Rough figures, taken from calculations and perturbed at random

approximate HSE06 run on monoclinic ZrO2, nearest-neighbor pair of Y replacing a Zr atom and Cl on the O site finished: stabilization energy of the pair in Cl_O(+1) + Y_Zr(-1) → Cl_O–Y_Zr(0) = 0.45 eV
approximate HSE06 run on wurtzite ZnO, F on O's site next to In on Zn's site finished: complex binding energy for total charge 0 = -0.44 eV
approximate HSE06 run on 3C-SiC (F-43m), N_C-H_i pair finished: neutral binding energy = 1.37 eV
approximate HSE06 run on diamond-cubic Ge (Fd-3m), nearest-neighbour pair of the C-on-Ge substitution and P at a site normally held by Ge finished: E_C − ε(+1/0) = 0.61 eV
approximate HSE06 run on rutile SnO2 (P42/mnm), complex of F in place of one O atom and Ga substituting for Sn finished: equilibrium binding energy at the conduction band's bottom = 1.04 eV
approximate HSE06 run on low quartz (SiO2), complex of a Hf atom occupying a Si site and an extra, interstitial Cu atom (remark: the host may rearrange around Hf_Si–Cu_i(-1)) finished: transition level above valence band (+1/-1) = 5.52 eV
approximate HSE06 run on diamond, As on C's site next to interstitial C finished: energy released by the reaction As_C(0) + C_i(-1) → As_C–C_i(-1) = 5.63 eV
approximate HSE06 run on wurtzite AlN, complex of Hf replacing an Al atom and Y replacing an Al atom finished: binding energy in the neutral charge state = 0.56 eV
approximate HSE06 run on HfZrO4 (Pc), vacant O site, an ordered alloy finished: transition level above valence band (+1/0) = 3.89 eV
approximate HSE06 run on wurtzite GaN (P63mc), As at a site normally held by N next to In at a site normally held by Ga finished: binding energy (attraction positive) for As_N(0) + In_Ga(0) → As_N–In_Ga(0) = -0.21 eV
approximate HSE06 run on cubic BN, vacancy of N next to interstitial H (remark: v_N–H_i(-1) can rearrange into a lower defect; v_N–H_i can rearrange into a lower defect; v_N can rearrange into a lower defect) finished: binding energy evaluated at the conduction band's bottom = 2.82 eV
approximate HSE06 run on diamond cubic Si (Fd-3m), C atom at an interstitial site beside S on the Si site (remark: S_Si–C_i(0) can rearrange into a lower defect; S_Si–C_i(0) has rearranged away from the named sites; S_Si–C_i can rearrange into a lower defect) finished: binding energy when E_F lies at mid-gap = 1.9 eV